Neural-network predictions.

Within ML-r2SCAN, YPd2GeSi in I4mm is found to have a plasma frequency of 5.44 eV. rhombohedral Cu3ScSe3 in R-3, no. 148 was studied in ML-r2SCAN (remark: without LO-TO splitting), where its highest zone-center phonon equals 240 cm⁻¹. An Al substitutional on Zn in rhombohedral Zn4TeS3 in R3m, no. 160 was studied in ML-HSE06 (remark: further charges may be stable), where its transition level above valence band (+1/0) equals 1.42 eV. orthorhombic Sr3Mg3W4N12 in Fmm2, no. 42 was studied in ML-r2SCAN, where its electron effective mass equals 0.96 electron masses.